Machine-learning estimates, not calculations

At the ML-predicted r2SCAN+rVV10 level, face-centered cubic Au(111) deposited on antifluorite Na2O(111) (remark: this method failed a lab check: work of separation) shows a work of separation of 0.68 J/m².

At the ML-predicted r2SCAN+rVV10 level, cubic Pd3Sn(110) deposited on tetragonal BiOBr(001) (remark: this method failed a lab check: work of separation) shows a work of separation of 0.82 J/m².

According to ML-predicted r2SCAN+rVV10, hexagonal WN(0001) deposited on TiAl3-type NbGa3(101) has a work of separation of 4.61 J/m².

At the ML-predicted r2SCAN+rVV10 level, I222 Ag2BaSnS4(100) on P-421m BaS3(101) shows a work of separation of 0.64 J/m².

At the ML-predicted r2SCAN+rVV10 level, Pb(001) on TiAl-ended Ti3AlC(111) (antiperovskite structure) (remark: this method has passed no lab check, and failed one on pairs that react) shows a work of separation of 1.98 J/m².

According to ML-predicted r2SCAN+rVV10, hexagonal Re(10-10) deposited on hexagonal Hf3Al3C5(0001) has a work of separation of 4.17 J/m².

At the ML-predicted r2SCAN+rVV10 level, I4/mmm Mn3Ga(001) on Pnnm NiSb2(010) shows a work of separation of 2.3 J/m².

According to ML-predicted r2SCAN+rVV10, CsCl-type YAg(111) deposited on cubic FeNi3(111) has a work of separation of 3.18 J/m².

At the ML-predicted r2SCAN+rVV10 level, β-SiB3(010) deposited on orthorhombic Zn2SnO4(010) [spinel (110)] shows a work of separation of 4.09 J/m².

According to ML-predicted r2SCAN+rVV10, the rock salt-structured ZrC(110)/NiAl(110) interface (remark: this method has passed no lab check, and failed one on pairs that react) has a work of separation of 3.51 J/m².

According to ML-predicted r2SCAN+rVV10, orthorhombic PtF4(010) deposited on hexagonal GaS(0001) has a work of separation of 0.34 J/m².

At the ML-predicted r2SCAN+rVV10 level, the anti-anatase-structured Mo2N(101)/Zr(0001) interface (remark: this method has passed no lab check, and failed one on pairs that react) shows a work of separation of 4.76 J/m².